About these data: all values are estimated by a machine-learned model of the named method and are neither calculated nor measured. Some random noise has been added.

Applied to B-terminated niobium diboride (0001) covered first with F at 12.0 atoms per nm² and then with gold(111) (remark: this method has passed no lab check, and failed one on pairs that react), ML-predicted r2SCAN+rVV10 gives the interfacial work of separation as about 0.6 J m-2.
Our ML-predicted DFT-HSE06 estimate of the association energy (neutral pair from neutral constituents, positive if bound) for a defect pair of Ge-site vanadium and Ge-site H in zinc-blende Si0.5Ge0.5 (an ordered alloy) is 1.95 eV.
Our ML-predicted DFT-r2SCAN estimate of the minimum segregation energy (interface minus semiconductor interior, at the most favourable site) for YIn₃ (relaxed from COD 1539399) on germanium(111) with one Ru atom in an interstitial position at the interface (remark: an idealized interface) is -2.6 eV.
The entry for an interstitial W atom at the copper/silicon(111) interface (remark: an idealized interface) records the ML-predicted DFT-r2SCAN bulk-to-interface segregation energy as about -1.24 eV.
The ML-predicted DFT-HSE06 number for the binding energy of the complex (energy released on pairing) for neutral pair from neutral constituents of a nickel interstitial adjacent to a titanium interstitial (Ni_{i}–Ti_{i}) in 3C-SiC is about 2.0 eV.
The value we adopt for the ML-predicted r2SCAN+rVV10 relaxed work of separation (impurity left on the energetically preferred surface) of the tantalum(110)/pentatitanium trisilicide (101̄0) junction incorporating S at 13.2 atoms per nm² (remark: this method has passed no lab check, and failed one on pairs that react) is 2.4 J m-2.
In the case of one B atom in place of a host Si atom at the antimony (arsenic type)/SiGe(001) interface (remark: an idealized interface), the segregation energy (dopant energy at the best interface site minus that inside the semiconductor) from ML-predicted DFT-r2SCAN is -0.8 eV.
Method: ML-predicted DFT-r2SCAN; property: interface segregation energy; structure: Ga on a host lattice site at the silicon(001) face beneath a layer of strontium (remark: an idealized interface); value: about -1.10 eV.
Evaluating the relaxed work of separation for osmium(0001) deposited over 7.2e14 atoms/cm² of N on PtCoO₂(011̄2) (remark: this method has passed no lab check, and failed one on pairs that react) with ML-predicted r2SCAN+rVV10 gives 1.96 J m-2.
